amorphous Al58Sb28Sc14 oxynitride with 30% N / ML-DFT-HSE06 (remark: a learned potential made the glass) / predicted gap with tail states 3.3 eV
glassy Ta–Si–La–O–N (15.58 at.% Ta, 15.27 at.% Si, 0.95 at.% La, 62.74 at.% O and 5.46 at.% N) / ML-DFT-HSE06 (remark: a learned potential made the glass) / predicted gap with tail states 4.2 eV
amorphous Ge15As8Se77 / ML-r2SCAN+D3 (remark: a learned potential made the glass) / predicted gap without tail states 1.7 eV
amorphous Si51Al46La3 oxynitride with 40% N / ML-DFT-r2SCAN (remark: a learned potential made the glass) / predicted gap with tail states 3.2 eV
amorphous La36Al30Si21Mg13 oxide / ML-DFT-r2SCAN (remark: a learned potential made the glass) / predicted gap with tail states 4.3 eV
glassy GaSiSbS (atomic ratio Ga:Si:Sb:S = 2:58:7:33) / ML-r2SCAN+D3 (remark: a learned potential made the glass) / predicted gap without tail states 1.7 eV
amorphous Sb67Mg16Ti9Ta8 oxynitride with 37% N / ML-DFT-HSE06 (remark: a learned potential made the glass) / predicted gap with tail states 2.7 eV
glassy GeSiS (atomic ratio Ge:Si:S = 24:32:44) / ML-DFT-HSE06 (remark: a learned potential made the glass) / predicted gap without tail states 2.2 eV
amorphous Ge28Ga57Te15 / ML-r2SCAN+D3 (remark: a learned potential made the glass) / predicted gap without tail states 1.4 eV
glassy Si19.4Sr13.6Al5.8O61.2 / ML-DFT-HSE06 (remark: a learned potential made the glass) / predicted gap with tail states 5.4 eV
glassy Si–Ti–Ta–O–N (17.9 at.% Si, 11.6 at.% Ti, 5.6 at.% Ta, 48.7 at.% O and 16.2 at.% N) / ML-DFT-HSE06 (remark: a learned potential made the glass) / predicted gap with tail states 3.2 eV
glassy Si–Y–Ga–O–N (21.2 at.% Si, 7.7 at.% Y, 7.7 at.% Ga, 59.7 at.% O and 3.8 at.% N) / ML-DFT-HSE06 (remark: a learned potential made the glass) / predicted gap with tail states 4.9 eV
glassy Sr–Te–O–N (29.8 at.% Sr, 15.3 at.% Te, 43.9 at.% O and 11 at.% N) / ML-DFT-r2SCAN (remark: a learned potential made the glass) / predicted gap with tail states 2.3 eV
glassy GaGeTeSe (atomic ratio Ga:Ge:Te:Se = 9:44:19:28) / ML-r2SCAN+D3 (remark: a learned potential made the glass) / predicted gap without tail states 1.3 eV
glassy Mg33.6Si6.8Al5O54.6 / ML-DFT-r2SCAN (remark: a learned potential made the glass) / predicted gap with tail states 3.7 eV
glassy Si–Sc–Ta–O–N (32.3 at.% Si, 2.1 at.% Sc, 1.1 at.% Ta, 52.9 at.% O and 11.6 at.% N) / ML-DFT-HSE06 (remark: a learned potential made the glass) / predicted gap with tail states 4.4 eV
amorphous Sb40S60 / ML-DFT-HSE06 (remark: a learned potential made the glass) / predicted gap without tail states 2.3 eV
glassy GaGeTeSe (atomic ratio Ga:Ge:Te:Se = 8:34:51:7) / ML-DFT-HSE06 (remark: a learned potential made the glass) / predicted gap without tail states 1.4 eV
amorphous silicon scandium titanium oxide (Sc/(Si+Sc+Ti) = 0.3, Ti/(Si+Sc+Ti) = 0.08) / ML-DFT-r2SCAN (remark: a learned potential made the glass) / predicted gap with tail states 3.5 eV
glassy Ta11.8Si11.8La5.4Mg4.7O66.2 / ML-DFT-r2SCAN (remark: a learned potential made the glass) / predicted gap with tail states 4.0 eV
glassy Si–Mg–O–N (31.9 at.% Si, 3.5 at.% Mg, 58.7 at.% O and 5.8 at.% N) / ML-DFT-r2SCAN (remark: a learned potential made the glass) / predicted gap with tail states 4.1 eV
glassy FeSiAsTeSe (atomic ratio Fe:Si:As:Te:Se = 13:8:19:32:28) / ML-r2SCAN+D3 (remark: a learned potential made the glass) / predicted gap without tail states 1.3 eV
glassy SnTaS (atomic ratio Sn:Ta:S = 39:16:45) / ML-DFT-HSE06 (remark: a learned potential made the glass) / predicted gap without tail states 2.0 eV
glassy Mg27.3Al18.2O54.5 / ML-DFT-r2SCAN (remark: a learned potential made the glass) / predicted gap with tail states 3.6 eV
glassy Si–Ta–Ti–O–N (22.9 at.% Si, 8.1 at.% Ta, 4.2 at.% Ti, 45.3 at.% O and 19.4 at.% N) / ML-DFT-r2SCAN (remark: a learned potential made the glass) / predicted gap with tail states 2.2 eV
amorphous Se88La12 oxynitride with 35% N / ML-DFT-r2SCAN (remark: a learned potential made the glass) / predicted gap with tail states 2.3 eV
glassy Al15.3Ta10.9Si7.8O65.9 / ML-DFT-HSE06 (remark: a learned potential made the glass) / predicted gap with tail states 4.9 eV
glassy Ge18.8Ta9.7La3.9O67.6 / ML-DFT-r2SCAN (remark: a learned potential made the glass) / predicted gap with tail states 3.8 eV
amorphous Sb18As13S55Se14 / ML-DFT-HSE06 (remark: a learned potential made the glass) / predicted gap without tail states 2.1 eV
glassy Si23.5Mg12.9Y1.5O62.1 / ML-DFT-r2SCAN (remark: a learned potential made the glass) / predicted gap with tail states 4.4 eV
glassy GeSiTeSe (atomic ratio Ge:Si:Te:Se = 38:11:37:14) / ML-r2SCAN+D3 (remark: a learned potential made the glass) / predicted gap without tail states 1.2 eV
glassy GaSiAsSe (atomic ratio Ga:Si:As:Se = 12:11:12:65) / ML-r2SCAN+D3 (remark: a learned potential made the glass) / predicted gap without tail states 1.8 eV